Surrogate-model predictions

According to estimated r2SCAN+rVV10, a film of Pm-3m Fe4N(100) on Fm-3m TbTe(100) has a work of separation of 2.14 J/m². According to estimated r2SCAN+rVV10, a film of C2/m Ni3Sn4(001) on R-3m Sb2Te2Se(0001) (remark: this method failed a lab check: work of separation) has a work of separation of 0.63 J/m². At the estimated r2SCAN+rVV10 level, a film of P4_2/mcm AgTaF6(001) on P4_2/nmc ZrO2(100) shows a work of separation of 0.97 J/m². According to estimated r2SCAN+rVV10, a film of Fm-3m Al(110) on I4/mmm TiH2(101) has a work of separation of 1.58 J/m².